Machine-learning estimates, not calculations

At the ML-predicted r2SCAN+rVV10 level, a TbHg(110)/MoGe$_2$(001) junction shows a work of separation of 2.75 J/m². According to ML-predicted r2SCAN+rVV10, a Zr$_2$Ni(110)/PdCu$_3$(100) junction has a work of separation of 3.87 J/m². At the ML-predicted r2SCAN+rVV10 level, a PtIn$_2$(110)/Ti$_5$Si$_4$(101) junction shows a work of separation of 2.5 J/m². According to ML-predicted r2SCAN+rVV10, a ZnGa$_2$O$_4$(100)/LaSF(001) junction has a work of separation of 1.82 J/m². At the ML-predicted r2SCAN+rVV10 level, a Cu$_3$Sn(001)/α-W(100) junction shows a work of separation of 3.74 J/m². At the ML-predicted r2SCAN+rVV10 level, a BaZrO$_3$(100)/Ag$_2$SO$_4$(001) junction shows a work of separation of 1.09 J/m². At the ML-predicted r2SCAN+rVV10 level, a SrHg(111)/V$_3$Ge(100) junction shows a work of separation of 2.04 J/m². According to ML-predicted r2SCAN+rVV10, Pm-3n Nb3Au(100) on C2/m ZnV2O6(001) (remark: this method failed a lab check: work of separation) has a work of separation of 2.65 J/m². At the ML-predicted r2SCAN+rVV10 level, a ZrRu(110)/RuSb$_2$(110) junction (remark: this method failed a lab check: work of separation) shows a work of separation of 2.99 J/m². According to ML-predicted r2SCAN+rVV10, P-4m2 InGaP2(112) [zincblende (110)] on P63/mmc MoS2(0001) has a work of separation of 0.26 J/m². According to ML-predicted r2SCAN+rVV10, Fm-3m Au(110) on Pm-3m YbIn(100) has a work of separation of 3.06 J/m². According to ML-predicted r2SCAN+rVV10, a PdF$_4$(010)/ZnCN$_2$(100) junction has a work of separation of 1.08 J/m². According to ML-predicted r2SCAN+rVV10, Cmcm ZrSi2(001) on I-42m Zr3GeO8(101) (remark: this method failed a lab check: work of separation) has a work of separation of 1.57 J/m². At the ML-predicted r2SCAN+rVV10 level, I41md NbP(001) on P212121 Ag2GeO3(001) (remark: this method failed a lab check: work of separation) shows a work of separation of 3.28 J/m². At the ML-predicted r2SCAN+rVV10 level, a Nb$_4$O$_5$(201)/SnSe$_2$(0001) junction (remark: this method failed a lab check: work of separation) shows a work of separation of 1.58 J/m². According to ML-predicted r2SCAN+rVV10, a Co$_2$Si(101)/Ag(100) junction has a work of separation of 2.62 J/m².